## Fe₃La₂Ca₃O₁₂ [Cmc2₁]
ML-r2SCAN+U results
incompressibility: 141 GPa

## Mg3Pt4Si [I4/mmm]
ML-r²SCAN results
incompressibility: 158 GPa